A fitted model's guesses

Calculations on a dilute Nb impurity in W (Pm-3n) with ML-DFT-r2SCAN yield an enthalpy of dissolution of the solute from its elemental form of 0.05 eV.
With ML-DFT-r2SCAN, we obtain for the SiO2/Ba3Pt interface (remark: a learned potential made the glass; this method failed a lab check) a gate electrode EWF of 2.79 eV.
With an ML model of a dielectric-dependent hybrid with spin–orbit coupling, we obtain for β-Ga2O3/β-Al0.25Ga1.75O3, strained to β-Al0.25In0.25Ga1.5O3 (010) (remark: this method failed a lab check) a CBM of the second layer relative to the first layer of 0.23 eV.
Calculations on Ca5Gd6O8Br12 (Immm) with ML-DFT-r2SCAN yield an isotopically pure average lattice thermal conductivity at 300 K (r2SCAN, BTE) of 1.05 W m-1 K-1.
Calculations on Li3Sr (P-62c) with ML-DFT-r2SCAN yield a G of 5.3 GPa.
With ML-r2SCAN+rVV10, we obtain for amorphous Bi2O3-PbO (molar ratio 66.7:33.3) (remark: a learned potential made the glass) a modulus of elasticity of 33.5 GPa.
Calculations on SrNiF4 (P21/c) with ML-r2SCAN+U yield a hole effective mass of 16.2 mₑ.
Calculations on amorphous Si49P30Ca11C10 oxide with ML-r2SCAN+rVV10 (remark: a learned potential made the glass) yield an E_form of -2.75 eV atom⁻¹.
Calculations on Al2BaO4 (I4/m) with ML-r2SCAN0 yield an estimated band gap Eg of 7.13 eV.
Calculations on the C2H3ClOS(1 0 0) surface (Pnma) with ML-DFT-r2SCAN yield a surface energy of 0.07 J/m².
With ML-DFT-r2SCAN, we obtain for the LaBrO3(1 0 0) surface (Pna2_1) (from the bulk band edges) an ionization potential (IP) of 5.93 eV.
With an ML model of a dielectric-dependent hybrid with spin–orbit coupling, we obtain for CaHfO3/PbSnO3, strained to PrScO3 (001) (remark: this method failed a lab check) a VBM of the first layer relative to the second layer of -0.92 eV.